Mg4Pd2Ga in R-3m / ML-r2SCAN / permittivity at 633 nm (ε1) -15.5